# Estimates from a network trained on simulations for known or invented materials (not calculations)

Within ML-r2SCAN+rVV10 with HSE06 band edges, the hexagonal Mg (0001)/orthorhombic BiF3 (010) interface (remark: this method failed a lab check) is found to have an n-type barrier height of 1.0 eV. the YRh5/BAs (001) interface was studied in ML-DFT (r2SCAN), where its specific interfacial energy equals -0.4 J/m^2. Within ML-r2SCAN+rVV10 with HSE06 band edges, the interface between NiAl (110) and LaPO4 (010) (monazite type) is found to have an n-type barrier height of 3.4 eV. Within ML-r2SCAN+rVV10, amorphous Hf43Si30Nb27 oxynitride with 50% N (remark: a learned potential made the glass) is found to have an elastic modulus (E) of 148 GPa.